A fitted model's guesses for possibly hypothetical materials (not calculations):

ML-r²SCAN+rVV10 predicts that a neutral missing Te atom in monoclinic Al2Te5 in C2/m, No. 12 (Te-rich conditions) has a formation energy of 1.40 eV. ML-r²SCAN+rVV10 with HSE06 band edges gives 1L-ZrSe2 in contact with In(101) (remark: this method failed a lab check) an electron barrier of 0.21 eV. ML-r²SCAN+rVV10 predicts that Sr3(PO4)2 in R-3m has a bulk modulus of 105 GPa. ML-DFT-r2SCAN predicts that monoclinic strontium orthotitanate in P2_1/c, No. 14 has a predicted band gap of 4.85 eV. ML-r²SCAN+rVV10 predicts that amorphous IZO (Zn:In = 84:16) (remark: a learned potential made the glass) has a formation energy of -1.56 eV/atom. ML-DFT-r2SCAN predicts that monoclinic Sc5Al2Ag2Ru in Pm, No. 6 has a shear modulus of 37.8 GPa. ML-DFT-PBEsol gives a (100)-oriented surface of tetragonal Ti3Ge2 in P4/mbm, No. 127 a work function of 3.86 eV. ML-r²SCAN+rVV10 with HSE06 band edges predicts that P42/mnm TaO2(110) on P-6m2 GaSe(0001) (remark: this method failed a lab check) has an electron barrier of 0.49 eV. ML-r²SCAN+U and HSE06 gives monoclinic chromium orthovanadate in C2/m, No. 12 an electronic permittivity of 4.75. ML-DFT-r2SCAN gives amorphous AlSiON (24.3 at.% Al, 14.3 at.% Si, 54 at.% O and 7.4 at.% N) (remark: a learned potential made the glass) a predicted gap with tail states of 3.69 eV. ML-DFT-r2SCAN gives amorphous Pd-B (41 at.% B, balance Pd) (remark: a learned potential made the glass) a formation energy of -0.11 eV/atom. ML-DFT-r2SCAN gives CeO_x-inserted amorphous SiO2/HfO2 (remark: a learned potential made the glass; this method failed a lab check; the HfO2 is largely crystalline) a threshold shift of -0.486 V.